Estimated by a model fitted to DFT

- diamond cubic Si (Fd-3m), Pt at a site normally held by Si adjacent to the Si_i defect: estimated HSE06 (remark: shallow levels aren't counted) +2/+1 charge-state transition energy above the VBM 0.23 eV
- 4H-SiC, complex of O substituting for C and substitutional Au on the Si site at nearest-neighbour separation: estimated HSE06 (remark: shallow levels aren't counted) thermodynamic +1/0 level above the valence band 0.8 eV
- sphalerite ZnSe, In on Zn's site next to a vacancy of Se: ML-predicted HSE06 (remark: shallow levels aren't counted) +1/-1 level below the conduction band minimum 0.42 eV
- rutile TiO2, Fe_i [+3]: ML-r2SCAN hopping barrier for long-range diffusion 1.19 eV
- HfSiO4 (I41/amd), N interstitial in charge state -1, zircon-type: ML-r2SCAN rate-limiting migration barrier 1.27 eV
- α-quartz SiO2, one Be atom in an interstitial position next to one Ca atom in place of a host Si atom: estimated HSE06 (remark: shallow levels aren't counted) +2/+1 level, VBM-referenced 0.5 eV
- BN (F-43m), nearest-neighbor pair of a Cr interstitial and As substituting for N: ML-predicted HSE06 binding energy (positive if they attract) (As_N(0) + Cr_i(-1) → As_N–Cr_i(-1)) 0.9 eV
- wurtzite ZnO (P63mc), In_Zn-Zr_Zn complex: ML-HSE06 binding energy (positive if they attract) (In_Zn(+1) + Zr_Zn(+2) → In_Zn–Zr_Zn(+3)) -0.88 eV
- bixbyite Y2O3, -1 state of the interstitial Cl atom: ML-predicted HSE06 long-range migration barrier 1.55 eV
- α-Al2O3 (R-3c), nearest-neighbor pair of a titanium atom occupying an aluminum site and indium at an aluminum site: surrogate HSE06 binding energy (Fermi level at the valence band's top) -0.14 eV
- beta-Ga2O3, complex of Sr occupying one Ga site and one Ti atom in place of a host Ga atom at nearest-neighbour separation: estimated HSE06 stabilization energy of the pair in Sr_Ga(-1) + Ti_Ga(+1) → Sr_Ga–Ti_Ga(0) 0.67 eV
- HfZrO4 (Pc), complex of In at a Zr site and a vacancy on the O site, an ordered alloy: ML-estimated HSE06 (remark: shallow levels aren't counted) charge transition level (-1/-2) below the conduction band minimum 0.39 eV